1. La8Fe6Ir3Pt11 (space group I4/mcm): ML-r²SCAN cohesive energy with SOC 5.65 eV atom⁻¹
2. ScTa5Ni6Sn (space group Cmme): ML-r²SCAN cohesive energy with SOC 5.85 eV atom⁻¹
3. WMn4Ru (space group F-43m): ML-r²SCAN cohesive energy with SOC 4.24 eV atom⁻¹
4. Nb2W3V (space group Cmmm): ML-r²SCAN cohesive energy with SOC 6.75 eV atom⁻¹
5. Y6Mg2Zn4NiGe8Au4 (space group P-43m): ML-r²SCAN cohesive energy with SOC 3.94 eV atom⁻¹
6. SrCa5BeSe7 (space group R-3m): ML-r2SCAN+rVV10 cohesive energy with SOC 4.58 eV atom⁻¹
7. BaCa2Si2Sn2 (space group Cmme): ML-r²SCAN cohesive energy with SOC 3.66 eV atom⁻¹
8. Ca2La3YTe6 (space group P-4): ML-r2SCAN+rVV10 cohesive energy with SOC 4.69 eV atom⁻¹
9. Y4Lu9Pd2O4 (space group P-4): ML-r²SCAN cohesive energy with SOC 5.43 eV atom⁻¹
10. RbLi2TlF6 (space group Cm): ML-r2SCAN+rVV10 cohesive energy with SOC 3.82 eV atom⁻¹
11. CdIn4Sb4Se (space group R3m): ML-r2SCAN+rVV10 cohesive energy with SOC 2.74 eV atom⁻¹
12. Cs3Bi3TiS8 (space group R-3m): ML-r2SCAN+rVV10 cohesive energy with SOC 3.48 eV atom⁻¹
13. Fe2TaRh5B2 (space group P4/mbm): ML-r²SCAN cohesive energy with SOC 5.97 eV atom⁻¹
14. Sc5GeN4 (space group I4/m): ML-r2SCAN+rVV10 cohesive energy with SOC 6.30 eV atom⁻¹
15. Ba2SnBi2 (space group Fm-3m): ML-r2SCAN+rVV10 cohesive energy with SOC 3.16 eV atom⁻¹
16. RuTa3Te8 (space group Pmmm): ML-r2SCAN+rVV10 cohesive energy with SOC 4.38 eV atom⁻¹
17. Ni4CoGa3 (space group Pmm2): ML-r²SCAN cohesive energy with SOC 4.19 eV atom⁻¹
18. Ag3LaSb2S6 (space group P-1): ML-r²SCAN cohesive energy with SOC 3.60 eV atom⁻¹
19. HfSiCu4 (space group F-43m): ML-r²SCAN cohesive energy with SOC 4.53 eV atom⁻¹
20. Ca2IrCu2 (space group C2/c): ML-r²SCAN cohesive energy with SOC 3.91 eV atom⁻¹
21. TlK2TcI8 (space group P-1): ML-r2SCAN+rVV10 cohesive energy with SOC 2.37 eV atom⁻¹
22. La2CuAuGe4 (space group Amm2): ML-r²SCAN cohesive energy with SOC 4.52 eV atom⁻¹
23. AgBSe2 (space group C2/c): ML-r²SCAN cohesive energy with SOC 3.62 eV atom⁻¹
24. Ca2CuAu3Bi4 (space group P-4m2): ML-r2SCAN+rVV10 cohesive energy with SOC 3.17 eV atom⁻¹